# Predictions of a model fitted to DFT (not calculations)

compound	functional	remark	effective work function [eV]
Co₃Ti/Al₂O₃, with 7 interfacial O atoms per nm²	ML-r²SCAN	a learned potential made the glass; this method failed a lab check	4.99
Cd3Sn on amorphous HfO2	ML-r²SCAN	a learned potential made the glass; this method failed a lab check	3.99
Cu3Tl on amorphous SiO2	ML-r²SCAN	a learned potential made the glass; this method failed a lab check	3.97
crystalline Ti₃Ir/ZrO₂, with 7 interfacial O atoms per nm²	ML-r²SCAN	a learned potential made the glass; this method failed a lab check	3.70
Ir₃Hf/HfO₂, with 4.5 interfacial O atoms per nm²	ML-r²SCAN	a learned potential made the glass; this method failed a lab check	4.76
crystalline HfTaC₂/HfSiO₄	ML-r²SCAN	a learned potential made the glass; this method failed a lab check	4.17
crystalline Zr3OsN4 on amorphous HfO2	ML-r²SCAN	a learned potential made the glass; this method failed a lab check	3.96
crystalline HfBaC₂/HfO₂	ML-r²SCAN	a learned potential made the glass; this method failed a lab check	3.42
Tc₃Os/Al₂O₃	ML-r²SCAN	a learned potential made the glass; this method failed a lab check	4.28
Cr₃Pd/SiO₂	ML-r²SCAN	a learned potential made the glass; this method failed a lab check	4.22
Pt₃Pd/ZrO₂, with 2 interfacial O atoms per nm²	ML-r²SCAN	a learned potential made the glass; this method failed a lab check	5.48
crystalline HfMoN₂/SiO₂	ML-r²SCAN	a learned potential made the glass; this method failed a lab check	3.40
Sc3Au on amorphous Al2O3	ML-r²SCAN	a learned potential made the glass; this method failed a lab check	3.46
crystalline CoN/HfO₂, with 2 interfacial O atoms per nm²	ML-r²SCAN	a learned potential made the glass; this method failed a lab check	4.83
largely disordered LuIr/ZrO₂	ML-r²SCAN	a learned potential made the glass; this method failed a lab check	3.60
Al₃Mg/HfO₂, with 7 interfacial O atoms per nm²	ML-r²SCAN	a learned potential made the glass; this method failed a lab check	3.38
crystalline Nb₃TiC₄/ZrO₂, with 7 interfacial O atoms per nm²	ML-r²SCAN	a learned potential made the glass; this method failed a lab check	3.96
V₃Ru/HfO₂	ML-r²SCAN	a learned potential made the glass; this method failed a lab check	3.87
OsSr/Al₂O₃	ML-r²SCAN	a learned potential made the glass; this method failed a lab check	3.29
crystalline ZrSnN₂/ZrO₂, with 2 interfacial O atoms per nm²	ML-r²SCAN	a learned potential made the glass; this method failed a lab check	3.97
NiSi3 on amorphous SiO2	ML-r²SCAN	a learned potential made the glass; this method failed a lab check	4.25
BaOs/Al₂O₃	ML-r²SCAN	a learned potential made the glass; this method failed a lab check	3.28
largely disordered Zn3Ir on amorphous ZrO2	ML-r²SCAN	a learned potential made the glass; this method failed a lab check	3.98
crystalline Ti3Si on amorphous HfSiO4	ML-r²SCAN	a learned potential made the glass; this method failed a lab check	3.99
FeW on amorphous ZrO2	ML-r²SCAN	a learned potential made the glass; this method failed a lab check	4.16
Ag₃Zr/SiO₂	ML-r²SCAN	a learned potential made the glass; this method failed a lab check	3.89
crystalline ZrCa/HfO₂	ML-r²SCAN	a learned potential made the glass; this method failed a lab check	3.32
crystalline PtTa/HfO₂	ML-r²SCAN	a learned potential made the glass; this method failed a lab check	4.20
Sn₃Pb/HfO₂	ML-r²SCAN	a learned potential made the glass; this method failed a lab check	4.22
CoNi/HfO₂	ML-r²SCAN	a learned potential made the glass; this method failed a lab check	4.32
GaHf/ZrO₂	ML-r²SCAN	a learned potential made the glass; this method failed a lab check	3.83
largely disordered AgOs/Al₂O₃	ML-r²SCAN	a learned potential made the glass; this method failed a lab check	4.23